Surrogate-model predictions

Compound & Method & Remark & Work of separation [J/m²] \\
\hline
SrZn$_2$As$_2$(10$\bar{1}$1) with a triclinic HfZrO$_4$(101) [baddeleyite (-101)] overlayer & ML-estimated r2SCAN+rVV10 & - & 0.95 \\
Bi(0001) with an AuZn(111) overlayer & ML-estimated r2SCAN+rVV10 & - & 1 \\
Ca$_2$Sn(100) with a ZrH$_2$(112) overlayer & ML-estimated r2SCAN+rVV10 & this method failed a lab check: work of separation & 1.7 \\
BeSiN$_2$(100) with a Nb$_3$Si$_2$(111) overlayer & ML-estimated r2SCAN+rVV10 & this method failed a lab check: work of separation & 3.08 \\
Pt(111) with a NiB(010) overlayer & ML-estimated r2SCAN+rVV10 & - & 3.51 \\
HfMo$_2$(100) with a HgPo(100) overlayer & ML-estimated r2SCAN+rVV10 & - & 3.09 \\
YSi(001) with a CaAg(001) overlayer & ML-estimated r2SCAN+rVV10 & - & 1.41 \\
Pm-3m LaPd3(110) on R3m MoS2(0001) & ML-estimated r2SCAN+rVV10 & this method failed a lab check: work of separation & 1.31 \\
FeSe$_2$(101) with a HoAs(100) overlayer & ML-estimated r2SCAN+rVV10 & this method failed a lab check: work of separation & 1.17 \\
Pnma LaInO3(100) on P-43m Cu3TaSe4(110) & ML-estimated r2SCAN+rVV10 & - & 0.94 \\
NiAl(110)–MgGa$_2$O$_4$(001) interface & ML-estimated r2SCAN+rVV10 & this method failed a lab check: a work of adhesion's change between two substrates & 0.82 \\
MgS(100) with a CaS(100) overlayer & ML-estimated r2SCAN+rVV10 & - & 0.37 \\
I4/mmm Tb2O2Te(103) on R-3m Bi2Te2Se(0001) & ML-estimated r2SCAN+rVV10 & - & 0.38 \\
P63/mcm Hf5Ge3(0001) on P63/mcm Zr5Al3C(0001) & ML-estimated r2SCAN+rVV10 & - & 4.61 \\
NiB(010) with a Hf$_2$Si(211) overlayer & ML-estimated r2SCAN+rVV10 & - & 3.76 \\
PbBrF(001) with a RbGeI$_3$(100) overlayer & ML-estimated r2SCAN+rVV10 & - & 0.2 \\
V$_2$MoO$_8$(010) with a Ti$_2$AlC(0001) overlayer & ML-estimated r2SCAN+rVV10 & this method failed a lab check: work of separation & 5.11 \\
Al(111)–rutile-structured SiO$_2$(100) interface & ML-estimated r2SCAN+rVV10 & this method failed a lab check: a work of adhesion's change between two substrates & 0.33 \\
Pm-3m NbRh3(111) on Fm-3m ScB12(111) & ML-estimated r2SCAN+rVV10 & - & 5.74 \\
TiN(001)–V-terminated VB$_2$(0001) interface & ML-estimated r2SCAN+rVV10 & this method has passed no lab check, and failed one on pairs that react & 3.18 \\
La(111)–Ta-terminated Ta$_2$B(001) interface & ML-estimated r2SCAN+rVV10 & this method has passed no lab check, and failed one on pairs that react & 2.77 \\
HgCdTe$_2$(100) [zincblende (110)] with a NdCd(100) overlayer & ML-estimated r2SCAN+rVV10 & this method failed a lab check: work of separation & 1.97 \\
I4/mmm Gd2BiO2(001) on Fm-3m Al(100) & ML-estimated r2SCAN+rVV10 & - & 2.23 \\
Ti(10$\bar{1}$0) with a Ni(100) overlayer & ML-estimated r2SCAN+rVV10 & - & 5.62 \\
KO(111) with a SrMg$_2$N$_2$(0001) overlayer & ML-estimated r2SCAN+rVV10 & - & 0.29 \\
KMgF$_3$(100) with a Ca$_2$Si(001) overlayer & ML-estimated r2SCAN+rVV10 & - & 0.79 \\
LiAlGe(110) with a Na$_3$PaF$_8$(110) overlayer & ML-estimated r2SCAN+rVV10 & - & 0.87 \\
Lu$_2$Si$_2$O$_7$(010) with a Ti(10$\bar{1}$0) overlayer & ML-estimated r2SCAN+rVV10 & this method failed a lab check: work of separation & 2.24 \\
Ru(10$\bar{1}$0) with a Mo$_3$Te$_4$(11$\bar{2}$0) overlayer & ML-estimated r2SCAN+rVV10 & - & 2.43 \\
PrN(100) with an Ir$_3$Si(001) overlayer & ML-estimated r2SCAN+rVV10 & this method failed a lab check: work of separation & 2.96 \\
TiSe(10$\bar{1}$0) with a TiGa$_3$(101) overlayer & ML-estimated r2SCAN+rVV10 & - & 1.78 \\
ThO$_2$(110) with a TiSb$_2$(112) overlayer & ML-estimated r2SCAN+rVV10 & this method failed a lab check: work of separation & 1.09 \\